Surrogate-model predictions

ML-estimated HSE06 gives a complex of S replacing a C atom and a Li_i interstitial in diamond (remark: shallow levels aren't counted) a ε(0/-1) above the valence band maximum of 4.69 eV.

estimated HSE06 predicts that one K atom in an interstitial position immediately neighbouring N at an interstitial site in polar orthorhombic HfO2 (remark: shallow levels aren't counted) has a ε(0/-2) − E_V of 5.69 eV.

surrogate HSE06 gives a vacancy of Ga next to a vacancy of Ga in wurtzite GaN in P63mc (remark: shallow levels aren't counted) a transition level above valence band (+1/0) of 0.5 eV.

ML-estimated HSE06 gives Ca on W's site next to Li on W's site in 2H-WSe2 in P63/mmc (remark: shallow levels aren't counted) a ε(-1/-2) above the valence band maximum of 0.87 eV.

ML-HSE06 gives S on O's site next to Ti on Al's site in alpha-Al2O3 in R-3c (remark: shallow levels aren't counted) a transition level above valence band (0/-1) of 6.16 eV.

ML-HSE06 gives arsenic replacing an oxygen atom next to substitutional arsenic on the oxygen sublattice in alpha-quartz SiO2 in P3221 (remark: shallow levels aren't counted) a transition level above valence band (0/-1) of 5.23 eV.

estimated HSE06 predicts that the C_O-Se_O pair in hexagonal La2O3 (remark: shallow levels aren't counted) has a E(+8/+6) − E_VBM of 0.75 eV.

ML-HSE06 gives the C-on-N substitution in the first coordination shell of the Cd_Si substitutional defect in beta-Si3N4 in P63/m (remark: shallow levels aren't counted) a location of ε(+1/0) above the valence band edge of 1.05 eV.

surrogate HSE06 gives Al on Ti's site next to P on O's site in anatase TiO2 (remark: shallow levels aren't counted) a transition level above valence band (+6/+4) of 1.88 eV.

ML-HSE06 gives Be on Si's site next to vanadium (V, which isn't a vacancy) on Si's site in 4H-SiC in P63mc (remark: shallow levels aren't counted) a (2−/1−) thermodynamic transition level above the valence band edge of 1.96 eV.

ML-estimated HSE06 gives one Ca atom in place of a host Mo atom adjacent to an extra H atom between lattice sites in bulk 2H-MoS2 (remark: shallow levels aren't counted) a 0/-1 level, VBM-referenced of 0.22 eV.

estimated HSE06 predicts that the 1NN complex of O at a site normally held by S with Ca on the W sublattice in 2H-WS2 (remark: shallow levels aren't counted) has a 0/-1 level relative to the VBM of 0.34 eV.